compound	space group	functional	reflectance at 633 nm [%]
Y3Fe4Ca4	C2	ML-r²SCAN	52.6